Sr2Au3Al (Imm2) by ML-r²SCAN → position of the lowest plasmon resonance 8.2 eV